Surrogate-model predictions

When LaS(100) on a VRh<sub>3</sub>(110) substrate is calculated with ML-predicted r2SCAN+rVV10, the work of separation is 2.8 J/m².
We ran ML-predicted r2SCAN+rVV10 on hexagonal BaNiO3 (10-10) on trigonal AlPO4 (0001) and found that its work of separation is 1.7 J/m².
We ran ML-predicted r2SCAN+rVV10 on Mo<sub>2</sub>N(100) on a hexagonal ZnS(0001)B substrate (remark: this method failed a lab check: work of separation) and found that its work of separation is 1.3 J/m².
We ran ML-predicted r2SCAN+rVV10 on VNi<sub>3</sub>(112) on a hexagonal Co(0001) substrate and found that its work of separation is 5.3 J/m².
We ran ML-predicted r2SCAN+rVV10 on BaSe(100) on a Li<sub>2</sub>ZrF<sub>6</sub>(10-10) substrate and found that its work of separation is 0.6 J/m².
When Pca21 ZrO2(100) on Cmcm CsCuO(100) is calculated with ML-predicted r2SCAN+rVV10, the work of separation is 1.1 J/m².
We ran ML-predicted r2SCAN+rVV10 on Ni<sub>3</sub>Ge(100) on a LuPd(110) substrate and found that its work of separation is 4.2 J/m².
When MgH<sub>2</sub>(110) on a FeSi(110) substrate is calculated with ML-predicted r2SCAN+rVV10, the work of separation is 1.3 J/m².